# Surrogate-model predictions for possibly hypothetical materials

crystal & space group & method & result \\
\hline
Na3MnCr3InO10 & P1 & ML-r2SCAN+U and HSE06 & optical permittivity ε_opt 4.12 \\
Al4Si3O12 & P-1 & ML-HSE06 hybrid DFT & optical permittivity ε_opt 2.89 \\
Ba5SrMg2Si4O16 & C2/m & ML-r2SCAN meta-GGA & high-frequency dielectric constant ε_∞ (r2SCAN) 3.20 \\
CsP4N7 & Pnma & ML-HSE06 hybrid DFT & optical permittivity ε_opt 3.88 \\
CaIn2O4 & Pnma & ML-HSE06 hybrid DFT & optical permittivity ε_opt 3.98 \\
Ra2SrY2Cu2PtO10 & C2/m & ML-r2SCAN and HSE06 & optical permittivity ε_opt 4.34 \\
ScBi3Se2S4 & P1 & ML-r2SCAN meta-GGA & high-frequency dielectric constant ε_∞ (r2SCAN) 11.2 \\
Sr2SiO4 & P2_1/m & ML-r2SCAN meta-GGA & optical permittivity ε_opt 2.88 \\
Ba4Sr4YB7O20 & P2_1/c & ML-r2SCAN meta-GGA & optical permittivity ε_opt 3.08 \\
BaHf15O31 & P1 & ML-r2SCAN meta-GGA & optical permittivity ε_opt 4.41 \\
Ga(SeO4)F & C2/c & ML-HSE06 hybrid DFT & optical permittivity ε_opt 2.81 \\
Ca2SiO4 & P21/m & ML-r2SCAN meta-GGA & optical permittivity ε_opt 2.88 \\
La(TiO3)Cl & P2_12_12_1 & ML-HSE06 hybrid DFT & optical permittivity ε_opt 4.26 \\
BaCaZn4Mo2N8 & Pmn2_1 & ML-r2SCAN meta-GGA & optical permittivity ε_opt 6.36 \\
LaNbN3 & P2_1/c & ML-r2SCAN meta-GGA & high-frequency dielectric constant ε_∞ (r2SCAN) 10.4 \\
Sr5Si3PoSe10 & Cmm2 & ML-HSE06 hybrid DFT & optical permittivity ε_opt 5.64 \\
Ag2ZnGa2S5 & C2221 & ML-r2SCAN meta-GGA & high-frequency dielectric constant ε_∞ (r2SCAN) 6.11 \\
LiUVPb4O12 & P3 & ML-r2SCAN meta-GGA & high-frequency dielectric constant ε_∞ (r2SCAN) 6.00 \\
K2Th2O5 & Pnna & ML-HSE06 hybrid DFT & optical permittivity ε_opt 3.33 \\
BaBeO2 & P3121 & ML-HSEsol & optical permittivity ε_opt 3.35 \\
AuGeNbO5 & P2_1 & ML-r2SCAN meta-GGA & high-frequency dielectric constant ε_∞ (r2SCAN) 4.74 \\
LiCeP4O12 & C2/c & ML-PBEsol+U & optical permittivity ε_opt 2.76 \\
Sr3MoO4 & P2_1/c & ML-r2SCAN+U and HSE06 & optical permittivity ε_opt 4.71 \\
Gd2GeO5 & Pnma & ML-r2SCAN meta-GGA & optical permittivity ε_opt 3.96 \\